{"compound": "amorphous Sb37P11Se35Te17", "method": "ML-r2SCAN with HSE06's shift", "remark": "a learned potential made the glass; this method failed a lab check", "predicted Tauc gap [eV]": 0.95}